Approximate values from a learned model (not simulated directly).

single-layer WSi2N4 on a HfSiS electrode by ML-r²SCAN+rVV10 with HSE06 band edges (remark: this method failed a lab check) => electron barrier 1.8 eV
a-Si–Te–Se–S (11 at.% Si, 19 at.% Te, 6 at.% Se and 64 at.% S) by ML-r²SCAN+rVV10 (remark: a learned potential made the glass) => formation energy -0.1 eV/atom